crystal, space group, theory, result
monoclinic Sn₁₃W₂O₃₂, C2, ML-r2SCAN meta-GGA, r2SCAN electronic dielectric constant 4.44
trigonal K₂Sc₄O₇, P3̄, ML-DFT (PBEsol), optical dielectric constant 4.20
orthorhombic Sr(OH)Cl (strontium chloride hydroxide), Pnma, ML-HSE06 hybrid DFT, optical dielectric constant 2.65
tetragonal PbMg₂O₄, I4₁/amd, ML-r2SCAN meta-GGA, r2SCAN electronic dielectric constant 4.18
monoclinic BaCrO₄ (barium chromate(VI)), P2₁/c, ML-r2SCAN meta-GGA, r2SCAN electronic dielectric constant 3.43
tetragonal ZnAlON, P4₂/m, ML-r2SCAN meta-GGA, r2SCAN electronic dielectric constant 3.82
monoclinic Ba₂HgO₂Br₂, C2/m, ML-HSEsol, optical dielectric constant 3.51
tetragonal AgHg₂AlTe₄, I4̄2m, ML-r2SCAN and r2SCAN+rVV10, optical dielectric constant 10.5
rhombohedral Mg₃Mn₃PdO₈, R3̄m, ML-HSE06 hybrid DFT, optical dielectric constant 4.53
Pr2ThS5, Pnma, ML-r2SCAN meta-GGA, optical dielectric constant 7.19
trigonal LiBeCr(PO₄)₂, P3, ML-HSE06 hybrid DFT, optical dielectric constant 2.89
monoclinic LiTl₂AgTe₂, P2₁/c, ML-HSE06 hybrid DFT, optical dielectric constant 10.7
K3V4O10(BO3), P3, "ML-HSE06, on the structure from HSEsol", electronic contribution to the relative permittivity at the HSE06 level 3.25
monoclinic Mn₂P₂O₇ (dimanganese diphosphate), C2/m, ML-HSE06 hybrid DFT, optical dielectric constant 2.89
orthorhombic BaSrZn₂Pd₂F₁₄, Aea2, ML-HSE06 hybrid DFT, optical dielectric constant 2.65
Mg2CdNiO4, P21, "ML-HSE06, on the structure from r2SCAN+U", optical dielectric constant 3.71